{"compound": "Sr₂Na₂NiO₂Se₂", "space_group": "I4/mmm, no. 139", "method": "ML-DFT (r2SCAN)", "electron eff. mass (ab plane) [m_e]": 1.67}
{"compound": "TlAlSe₂ (thallium aluminum selenide)", "space_group": "C2/m, no. 12", "system": "at 300 K", "method": "ML-r²SCAN+rVV10", "median τph (heat carriers) [ps]": 1.48}
{"compound": "CaInTaO₅ (calcium indium tantalum oxide)", "space_group": "R3, no. 146", "method": "ML-r²SCAN with spin–orbit coupling", "r2SCAN Eg w/ SOC [eV]": 3.86}
{"compound": "SnCe₂MgS₅ (tin cerium magnesium sulfide)", "space_group": "I4/mcm, no. 140", "method": "ML-r²SCAN shifted to the HSE06 gap", "optical anisotropy Δn in the long-wavelength limit": 0.071}